ML estimates for possibly hypothetical materials (not simulated directly)

Compound; Symmetry; Method; Bulk modulus K [GPa]
monoclinic As1 Co1 Ge1; P21/c; ML-r²SCAN; 136